Estimates from a network trained on simulations for materials that may not exist

Compound, Symmetry, Functional, Remark, Result
monoclinic Ba2Zn(BO3)2, C2/m, ML-DFT-r2SCAN, -, bulk modulus K 93 GPa
"In0.1875Al0.5Ga0.3125N/Ga0.375Al0.625N heterojunction, pseudomorphic on GaN(10−10)", -, ML-HSE06 + spin-orbit coupling, this method failed a lab check, valence band lineup (In0.1875Al0.5Ga0.3125N measured from Al0.625Ga0.375N) 0.18 eV
bilayer Mn2GeSe4, -, ML-r2SCAN+rVV10, this method failed a lab check, separation energy per unit area 0.327 J/m^2
orthorhombic Rb3MgB2SbP2, Immm, ML-DFT-r2SCAN, without LO-TO splitting, highest phonon wavenumber at q = 0 (without LO–TO splitting) 1243 cm-1